Properties predicted by machine learning for known or invented materials (not first-principles results):

When the Al-Ru-Rh-Ga compound Al3RuRh2Ga3 (P-62m, #189) is calculated with ML-r2SCAN, the ωp,min is 3.86 eV. We ran ML-r2SCAN on the Zr-Pd-In compound Zr3Pd5In2 (R-3m, #166) and found that its ωp,min is 2.74 eV. We ran ML-r2SCAN+rVV10 on Ca2ScIr2O4Se2 (I4/mmm, #139) and found that its ωp,min is 0.19 eV. When the Pd-Pt-Ga compound PdPtGa2 (Pmc21, #26) is calculated with ML-r2SCAN, the ωp,min is 3.97 eV. When iron gallium germanide (Fe2GaGe) (Pmn21, #31) is calculated with ML-r2SCAN, the ωp,min is 2.56 eV. We ran ML-r2SCAN on the Sr-Rh-Cu compound Sr2Rh2Cu15 (R-3m, #166) and found that its ωp,min is 3.26 eV. When Ti6RhSn2 (P42/nnm) is calculated with ML-r2SCAN, the ωp,min is 1.39 eV. When Mo2Co3Si (P63/mmc) is calculated with ML-r2SCAN, the ωp,min is 2.51 eV.